Machine-learning estimates, not calculations

Q: What does estimated r²SCAN+rVV10 give for the tantalum arsenide (103) [I41md]/nickel monoaluminide (110) [Pm-3m] interface?
A: The work of separation W_sep is 1.9 J/m^2.

Q: What does estimated r²SCAN+rVV10 give for the Cu2MgSiS4(010) [Pmn21]/praseodymium oxysulfide (01-11) [P-3m1] interface?
A: The work of separation W_sep is 0.6 J/m^2.

Q: What does estimated r²SCAN+rVV10 give for the potassium sulfide (110) [Fm-3m]/rubidium sulfide (110) [Fm-3m] interface?
A: The work of separation W_sep is 0.6 J/m^2.

Task: estimate the estimated r²SCAN+rVV10 result for the LaMg(110) [Pm-3m]/Ni2In3(10-10) [P-3m1] interface.
Answer: work of separation W_sep 2.4 J/m^2

Q: What does estimated r²SCAN+rVV10 give for I4/m Zr5Te4(100) on P21/c Pt5Se4(001)?
A: The work of separation W_sep is 0.9 J/m^2.

Task: estimate the estimated r²SCAN+rVV10 result for R-3m PtCoO2(0001) on Pm-3m NdB6(111).
Answer: work of separation W_sep 4.8 J/m^2

Task: estimate the estimated r²SCAN+rVV10 result for the neodymium nitride (100) [Fm-3m]/magnesium oxide (100) [Fm-3m] interface.
Answer: work of separation W_sep 0.7 J/m^2

Task: estimate the estimated r²SCAN+rVV10 result for Fm-3m Pt(110) on P-3m1 Sc2C(01-11).
Answer: work of separation W_sep 4.4 J/m^2

Q: What does estimated r²SCAN+rVV10 give for the Ba2ZrO4(001) [I4/mmm]/cesium sulfide (001) [Pnma] interface?
A: The work of separation W_sep is 0.4 J/m^2.

Q: What does estimated r²SCAN+rVV10 give for the lanthanum copper oxyselenide (100) [P4/nmm]/cadmium selenide (110) [F-43m] interface?
A: The work of separation W_sep is 0.6 J/m^2.

Q: What does estimated r²SCAN+rVV10 give for the platinum(100) [Fm-3m]/silver subfluoride (01-11) [P-3m1] interface?
A: The work of separation W_sep is 2.3 J/m^2.

Q: What does estimated r²SCAN+rVV10 give for the CaCd2Sb2(01-11) [P-3m1]/KLaTe2(01-12) [R-3m] interface?
A: The work of separation W_sep is 1.1 J/m^2.

Task: estimate the estimated r²SCAN+rVV10 result for the iridium trifluoride (10-11) [R-3c]/zinc antimonate (100) [P42/mnm] interface.
Answer: work of separation W_sep 0.8 J/m^2

Q: What does estimated r²SCAN+rVV10 give for Cr(110) on Ti2N(101) (anti-rutile structure) (remark: this method has passed no lab check, and failed one on pairs that react)?
A: The work of separation W_sep is 3.1 J/m^2.

Q: What does estimated r²SCAN+rVV10 give for the HfW2(111) [Fd-3m]/calcium iodide (0001) [P-3m1] interface (remark: this method failed a lab check: work of separation)?
A: The work of separation W_sep is 0.5 J/m^2.

Q: What does estimated r²SCAN+rVV10 give for the molybdenum phosphide (10-11) [P-6m2]/strontium hydride bromide (001) [P4/nmm] interface (remark: this method failed a lab check: work of separation)?
A: The work of separation W_sep is 0.7 J/m^2.